According to ML-r2SCAN meta-GGA, CrIr on amorphous Al2O3 with 2 O/nm² between them (remark: a learned potential made the glass; this method failed a lab check) has an effective work function of 4.8 eV.
At the ML-r²SCAN+rVV10 level, the (101) surface plane of tetragonal In2Se5 in #87 shows a surface energy per unit area of 0.4 J/m2.
At the ML-r²SCAN and r²SCAN+rVV10 level, Rb7H3Se5 in Pban shows a static dielectric constant of 7.
At the ML-HSE06 hybrid DFT level, P on S's site in Na4SiS4 in P-421c (remark: further charges may be stable) shows an E(0/-) - E_VBM of 1.9 eV.
According to ML-DD-RSH-CAM, Pd on the Ga site (Pd_Ga) in tetragonal Ga2SiTe in #115 (remark: further charges may be stable) has an E(0/-) - E_VBM of 0.4 eV.
According to ML-DD-RSH-CAM, Al on the As site (Al_As) in trigonal ZnCuLuAs2 in #156 (remark: further charges may be stable) has an E(0/-) - E_VBM of 0.1 eV.
At the ML-r2SCAN meta-GGA level, the interface between In3Hf and a-Al2O3 (remark: a learned potential made the glass; this method failed a lab check) shows an effective work function of 4.1 eV.
According to ML-r2SCAN meta-GGA, the (131) surface plane of monoclinic Cu2Ca3Ge4 in #12 has a work function φ of 3.7 eV.